Predictions of a model fitted to DFT for possibly hypothetical materials.

gallane (C2/m)
functional: ML-r2SCAN+rVV10
electron density of states mass: 0.99 m_e